rhombohedral La<sub>6</sub>Mg<sub>2</sub>FeNi<sub>12</sub>Ir<sub>3</sub> [R3, rhombohedral] / ML-HSE / estimated energy band gap: 0.00 eV
orthorhombic NaCdCl<sub>3</sub>(011) [Pnma, orthorhombic] / ML-r2SCAN+rVV10 / ionisation energy: 7.54 eV
cubic Ir<sub>2</sub>Zn<sub>3</sub>Ge [Fd-3m, cubic] / ML-r²SCAN / ω<sub>p</sub>: 3.27 eV
Cmcm KCuO2(110) on C2/m Ga4GeO8(20-1) / ML-r2SCAN+rVV10 (remark: this method failed a lab check) / work of separation: 0.34 J/m²
tetragonal Na<sub>2</sub>CaTa<sub>2</sub>O<sub>7</sub> [I4/mmm, tetragonal] / ML-r²SCAN / hole effective mass: 2.90 m_e
orthorhombic CeV<sub>7</sub>(010) [Cmcm, orthorhombic] / ML-r²SCAN / energy of oxygen adsorption with the regularized-restored SCAN (r²SCAN) functional: -3.18 eV
Si0.15625Ge0.84375/In0.0625Al0.1875Ga0.75As0.75P0.25 on Ge(110) / ML-HSE06 with spin–orbit coupling (remark: this method failed a lab check) / hole barrier from Si<sub>0.15625</sub>Ge<sub>0.84375</sub> into In<sub>0.0625</sub>Al<sub>0.1875</sub>Ga<sub>0.75</sub>As<sub>0.75</sub>P<sub>0.25</sub>: 0.69 eV
amorphous As49Sb8Se26Te17 / ML-r2SCAN+D3 (remark: a learned potential made the glass) / formation energy per atom: 0.05 eV per atom
trigonal LiAlP<sub>2</sub>Se<sub>6</sub> [P-31c, trigonal], vacant P site, optimal growth conditions for forming the defect / ML-r2SCAN with HSE06 band edges (remark: further charges may be stable) / defect formation energy E^f for a mid-gap Fermi level: 1.72 eV
amorphous SiO<sub>2</sub>/HfO<sub>2</sub> stack with an oxide layer whose cations are 75% tin and 25% lead / ML-r²SCAN (remark: a learned potential made the glass; this method failed a lab check; the HfO2 is largely crystalline) / V<sub>t</sub> shift: -0.276 V
GaN channel with a Sn<sub>0.8</sub>B<sub>0.2</sub>O<sub>1.38</sub>P<sub>0.35</sub> dielectric / ML-r2SCAN with hybrid band edges (remark: a learned potential made the glass; this method failed a lab check) / conduction band offset (Sn<sub>0.8</sub>B<sub>0.2</sub>O<sub>1.38</sub>P<sub>0.35</sub> relative to GaN): 1.24 eV
tetragonal BeCN<sub>2</sub> [I-42d, tetragonal], Be-site Cu / ML-HSE (remark: further charges may be stable) / ε(0/+) − E<sub>v</sub>: 0.03 eV
triclinic Ba<sub>6</sub>LiLaAl<sub>6</sub>Se<sub>17</sub>(-111) [P-1, triclinic] / ML-r²SCAN / ionisation energy: 5.17 eV
Pd3As2S8 [P21/c] / ML-r2SCAN and r2SCAN+rVV10 / high-frequency dielectric constant: 7.40
Fm-3m NdN(100)/I4/mmm Sr<sub>2</sub>TiO<sub>4</sub>(001) junction / ML-r2SCAN+rVV10 with HSE06 band edges (remark: 4f levels left out) / hole barrier from NdN into Sr<sub>2</sub>TiO<sub>4</sub>: 2.34 eV
amorphous HfO<sub>2</sub>–SiO<sub>2</sub>–Al<sub>2</sub>O<sub>3</sub> (47.3 mol% HfO<sub>2</sub>, 42.9 mol% SiO<sub>2</sub>, 9.9 mol% Al<sub>2</sub>O<sub>3</sub>) / ML-r²SCAN (remark: a learned potential made the glass) / zero-frequency dielectric constant: 9.7